Estimates, from a fitted model

Al₀.₉₈₉₄B₀.₀₃₀₆In₁.₉₆Ga₁.₀₂P₄ — ML-estimated band gap E_g: 1.89 electron volts
Fe₀.₂Mn₀.₈Ge — ML-estimated incompressibility: 111 GPa
Br1 Gd1 Nb1 O2 — ML-estimated band gap E_g: 1.36 electron volts
Rb3TbCl6 — ML-estimated melting point T_m: 970 K
Er₄Ru₂In₀.₈₈₂Cd₀.₀₉₈Ge₄ — ML-estimated photoelectric work function: 3.62 eV
cubic Ge1 O1 V1 (Im-3m) — ML-estimated C12: 57 GPa
Er0.98Tb0.02 — ML-estimated hardness H: 0.60 GPa
chromium diselenide (CrSe₂) — ML-estimated photoelectric work function: 5.02 eV